Ti2CrP [P21/m] by ML-DFT-r2SCAN → d ln μ/d ln V of the magnetic moment μ 5.10
ZnBe₂MnS₄ [P2₁] by ML-DFT-r2SCAN → d ln μ/d ln V of the magnetic moment μ 0.17
Ir₂Mg₂Y₃ [Cmmm] by ML-DFT-r2SCAN → d ln μ/d ln V of the magnetic moment μ 1.40
Ni₂Mg₄Sb₆O₂₁ [C222] by ML-r2SCAN+U → d ln μ/d ln V of the magnetic moment μ 0.00
Ir₅Nb₃B₂ [P4/mbm] by ML-DFT-r2SCAN → d ln μ/d ln V of the magnetic moment μ 4.09
Sn₂Co₁₃Ra₂Ge₃H₂O₂₆ [P1̄] by ML-r2SCAN+U → d ln μ/d ln V of the magnetic moment μ 0.09
IrRhFeGe [F4̄3m] by ML-DFT-r2SCAN → d ln μ/d ln V of the magnetic moment μ 0.42
Pt₆RhNi₂La₃ [R3̄m] by ML-DFT-r2SCAN → d ln μ/d ln V of the magnetic moment μ 2.98
IrTi₁₅S₃₂ [R3m] by ML-DFT-r2SCAN → d ln μ/d ln V of the magnetic moment μ 1.16
Fe₆Cr₆ErTbGe₁₂ [P4mm] by ML-DFT-r2SCAN (remark: 4f moments left out) → d ln μ/d ln V of the magnetic moment μ 1.38
Li3Sc2Zn9Cu35 [P21/m] by ML-DFT-r2SCAN → d ln μ/d ln V of the magnetic moment μ 0.99
Cu6NiGeS8 [F-43m] by ML-DFT-r2SCAN → d ln μ/d ln V of the magnetic moment μ 3.63
Mn₄ScO₈ [C2/m] by ML-r2SCAN+U → d ln μ/d ln V of the magnetic moment μ 0.22
WCrO₄F [P4/nmm] by ML-r2SCAN+U → d ln μ/d ln V of the magnetic moment μ 0.15
Ru₂CO₄ [Fd3̄m] by ML-r2SCAN+U → d ln μ/d ln V of the magnetic moment μ 1.39
Co₂Ca₂Ge₂C [C2/m] by ML-DFT-r2SCAN → d ln μ/d ln V of the magnetic moment μ 3.96
Li2Mg2Tl2Ni3Ag2F20 [P-1] by ML-r2SCAN+U → d ln μ/d ln V of the magnetic moment μ 0.00
OsSnGe [Ima2] by ML-DFT-r2SCAN → d ln μ/d ln V of the magnetic moment μ 3.97
CuMg₂F₆ [Cmce] by ML-DFT-r2SCAN → d ln μ/d ln V of the magnetic moment μ 0.04
NaCoCrF6 [P-31c] by ML-r2SCAN+U → d ln μ/d ln V of the magnetic moment μ 0.03
Ga₄Ir₂Mn [R3̄m] by ML-DFT-r2SCAN → d ln μ/d ln V of the magnetic moment μ 0.57
FeGaIrGe [F-43m] by ML-DFT-r2SCAN → d ln μ/d ln V of the magnetic moment μ 2.06
Sr4Mn4Co2WO8 [R3m] by ML-DFT-r2SCAN → d ln μ/d ln V of the magnetic moment μ 0.34
Sn₂Mn₆CN [P4̄m2] by ML-DFT-r2SCAN → d ln μ/d ln V of the magnetic moment μ 0.78
V₈Eu₄Rb₃K₉O₃₂ [P3̄m1] by ML-r2SCAN+U → d ln μ/d ln V of the magnetic moment μ 0.05
Al₂Pt₂CoCrTi₂ [P4̄m2] by ML-DFT-r2SCAN → d ln μ/d ln V of the magnetic moment μ 2.03
MnSe3Sn2(PO4)6 [Amm2] by ML-r2SCAN+U → d ln μ/d ln V of the magnetic moment μ 0.01
Ir₃Sn₃Mn₁₂Ti₂ [P4mm] by ML-DFT-r2SCAN → d ln μ/d ln V of the magnetic moment μ 0.79
RuNdBa₂O₆ [Fm3̄m] by ML-r2SCAN+U (remark: 4f moments left out) → d ln μ/d ln V of the magnetic moment μ 0.18
Ho₂NiSe₂O₁₄Te₂ [P1̄] by ML-DFT-r2SCAN (remark: 4f moments left out) → d ln μ/d ln V of the magnetic moment μ -0.02